Output of a DFT surrogate for possibly hypothetical materials (not simulated directly)

Si<sub>2</sub>O<sub>3</sub>(OH)<sub>2</sub> in C2 was studied in ML-r2SCAN, where its 44 component of the elastic stiffness tensor in Voigt notation equals 20.9 GPa.
Within ML-r2SCAN, La<sub>3</sub>OsO<sub>7</sub> in Cmcm is found to have a 44 component of the elastic stiffness tensor in Voigt notation of 68.5 GPa.